hexagonal AuSn(0001)/tetragonal Mn₂Au(001) | ML-r2SCAN+rVV10 (remark: this method failed a lab check) | work of interfacial separation 2.7 J/m²
orthorhombic KBa₂BiO₅ in Immm, no. 71 | ML-DD-r2SCANH with spin-orbit coupling | estimated band-gap energy 3.8 eV
orthorhombic Y₅Nb₂VIn in Cmmm, no. 65 | ML-r²SCAN | shear modulus of elasticity 30 GPa
CaNiIn2 in Cmcm, neutral Ca vacancy, Ca-rich | ML-r²SCAN | formation energy E_f 2.4 eV